Rough figures, taken from calculations and perturbed at random.

According to approximate HSE06, the pairing energy for neutral defects (positive = bound) for the complex formed by Sn substituting for In and an As vacancy in CuAu-I ordered In0.5Ga0.5As (No. 115, atomically ordered alloy) equals about -0.06 eV.
For Al_Ga or Al_In at the In0.5Ga0.5As/InP(001) interface (1.43·10¹⁴ at./cm²), the E(solute at interface) − E(solute in bulk InP) at the approximate HSE06 level of theory is -0.03 eV.
For the migration energy (Em) parallel to [0 0 1] of migration of the In interstitial in rhombohedral Al2O3 (No. 167, corundum, +1 charge state), approximate HSE06 yields 1.3 eV.
Approximate r2SCAN predicts the (2 0 -1) in-plane migration barrier (upper bound) for migration of the S interstitial in monoclinic Ga2O3 (No. 12, β-phase, neutral) to be about 2.52 eV.
The table lists the approximate HSE06 acceptor ionization energy (0/−) for the complex formed by Ca substituting for Hf and Sc substituting for Hf in monoclinic HfO2 (remark: the host may rearrange around Ca_Hf–Sc_Hf(0); the host may rearrange around Ca_Hf–Sc_Hf(-1)) as 0.5 eV.
Approximate r2SCAN+rVV10 with HSE06 band edges puts the valence band step from Mo0.25W0.75S2 to ZrS2 for Mo0.25W0.75S2 on ZrS2 (remark: this method failed a lab check: barrier for holes) at -0.89 eV.
In the approximate HSE06 description of migration of the Cl interstitial in tetragonal SrTiO3 (No. 140, tetragonal, -1 charge state), the migration barrier for 3D diffusion is 1.53 eV.
For reference, the approximate HSE06 energy of the highest saddle point for an impurity jump for the Cl–vacancy pair moving on the O sublattice in hexagonal BeO (No. 186, wurtzite, +1 charge state) (remark: At the highest saddle the closed shell isn't the lowest electronic state) is 5.31 eV.
For the junction between Cd0.9375Hg0.0625S and Mg0.6875Zn0.3125Se (substrate: InP(001)), the valence band step from Zn0.3125Mg0.6875Se to Hg0.0625Cd0.9375S at the approximate HSE06 + spin-orbit coupling level of theory is -0.27 eV.
Question: For In on Hf's site next to Nb on Hf's site in monoclinic HfO2 (P21/c), what is the pairing energy for (In_{Hf}-Nb_{Hf})[−] from In_{Hf}[−] + Nb_{Hf}[0] (positive = bound) in approximate r2SCAN? Answer: -0.02 eV.
Note on CuPd(110) on a TiO2-ended SrTiO3(001) substrate (remark: this method failed a lab check: a work of adhesion's change between two substrates): ideal work of separation (W_sep) with approximate r2SCAN+rVV10 is 1.29 J/m2.
The table lists the approximate r2SCAN+rVV10 with HSE06 band edges valence band step from MoSSe to ZrSe2 for a MoSSe/ZrSe2 heterobilayer (remark: this method failed a lab check: barrier for holes) as -1.23 eV.
